# Predictions of a model fitted to DFT (not calculations)

Formula & Space group & Case & Theory & Ionization potential [eV] \\
\hline
calcium molybdenum oxide (Ca$_3$Mo$_2$O$_7$) & I4/mmm & (105) face, from the bulk band edges & ML-r2SCAN+U & 3.87 \\
Cs$_2$SeO$_4$ (001) & Pnma & from the bulk band edges & ML-HSE06 hybrid DFT & 6.81 \\
RbNa2GdV2O8 & P-3m1 & (01-11) surface, from the bulk band edges & ML-HSE06 hybrid DFT & 6.89 \\
Sr$_9$Fe$_6$SiSn$_2$O$_{22}$ (101) & I4/mmm & from the bulk band edges & ML-HSE06 hybrid DFT & 4.09 \\
CaMoGe$_2$O$_6$ (001) & C2/c & from the bulk band edges & ML-r2SCAN+U & 5.02 \\
Sr3GeO5 & P4/ncc & (101) surface, from the bulk band edges & ML-r2SCAN meta-GGA & 5.04 \\
CoSiO$_3$ (10-11) & R-3 & from the bulk band edges & ML-r2SCAN+U & 7.32 \\
strontium zirconium nitride (Sr$_7$ZrN$_6$) & Pbcn & (110) face, from the bulk band edges & ML-r2SCAN meta-GGA & 2.26 \\
Te$_3$CaSn$_2$ (100) & Ibam & from the bulk band edges & ML-r2SCAN meta-GGA & 4.22 \\
C$_{16}$H$_{11}$N$_4$O$_3$Re (01-1) & P-1 & from the bulk band edges & ML-HSE06 hybrid DFT & 5.93 \\
Y5Ir2O12 & C2/m & (100) surface, from the bulk band edges & ML-HSE06 hybrid DFT & 3.47 \\
C$_8$H$_{14}$N$_2$O$_9$Ca (110) & C2/c & from the bulk band edges & ML-r2SCAN+rVV10 & 6.55 \\
zinc telluride (ZnTe) & P6$_4$22 & (10-12) face, from the bulk band edges & ML-r2SCAN+rVV10 & 5.30 \\
C$_6$H$_{10}$Cu$_2$Cl$_{20}$ (010) & P2$_1$/c & from the bulk band edges & ML-r2SCAN+rVV10 & 6.86 \\
AgInSi2O6 & C2/c & (110) surface, from the bulk band edges & ML-HSE06 hybrid DFT & 7.69 \\
radium calcium oxide (Ra$_3$CaO$_4$) & C2/m & (100) face, from the bulk band edges & ML-HSE06 hybrid DFT & 3.50 \\
beryllium telluride (BeTe$_2$) & Pa-3 & (110) face, from the bulk band edges & ML-HSE06 hybrid DFT & 5.27 \\
copper nickel oxide (CuNi$_4$O$_5$) & C2/m & (60-1) face, from the bulk band edges & ML-r2SCAN meta-GGA & 4.37 \\
Ga$_4$GeC$_4$ (21-30) & P6$_3$mc & from the bulk band edges & ML-r2SCAN meta-GGA & 4.56 \\
KH$_2$PO$_2$ (001) & Pnma & from the bulk band edges & ML-HSE06 hybrid DFT & 6.92 \\
rubidium potassium hafnium sulfide (RbKHfS$_3$) & C2/c & (010) face, from the bulk band edges & ML-HSE06 hybrid DFT & 4.55 \\
BaCrO(TlO$_3$) & Pnma & (001) face, from the bulk band edges & ML-HSE06 hybrid DFT & 4.85 \\
MnCdSF (102) & P4/nmm & from the bulk band edges & ML-HSE06 hybrid DFT & 5.43 \\
rubidium barium lead fluoride (RbBaPbF$_5$) & Cc & (010) face, from the bulk band edges & ML-HSE06 hybrid DFT & 6.69 \\